These calculated values have been blurred a little, so none is exact.

Approximate HSE | a N substitutional on O neighboring an O vacancy in ZnGaInO4 (P2/m, No. 10, ordered mixed crystal) | E_bind (positive = bound) for n-type limit, E_F = E_c | about 0.4 eV
The short answer is that the approximate r²SCAN E_bind (positive = bound) for La_Hf^- + S_O^6+ -> (La_Hf-S_O)^5+ for a La substitutional on Hf neighboring a S substitutional on O in m-HfO2 (remark: La_Hf–S_O(+5) may not be converged; the host may rearrange around La_Hf–S_O(+5); the host may rearrange around S_O(+6); S_O(+6) may not be converged; a level of La_Hf–S_O may be missing) is about 1.67 eV.
For the Si0.5Ge0.5/Si(001) heterojunction with B on an interfacial Ge or Si site (0.84 × 10¹⁴ atoms per square centimeter) (remark: the alloy is an ordered stand-in), the approximate r²SCAN impurity energy at the interface relative to the Si interior is about -0.14 eV.
Here the n-SBH change for Ga for Si in plane 2 (site 2, with 2 Ge and 2 Si as neighbours) at a contact of amorphous Ti0.50(Si,Ge)0.50 on Si0.5Ge0.5, sample 3 is given by approximate r2SCAN (VASP, unrelaxed, k points: 2) as about 0.37 eV.
In the approximate PBE0 description of an Al substitutional on Zr neighboring a Ge substitutional on Zr in baddeleyite (ZrO2), the (−/3−) level relative to the valence band maximum is about 4.1 eV.
[approximate r2SCAN+rVV10 with HSE06 band edges] The conduction band step from the substrate to the film for molybdenum ditelluride (0001) [P6_3/mmc] deposited on cadmium telluride (111)B [F-43m] is -0.3 eV.
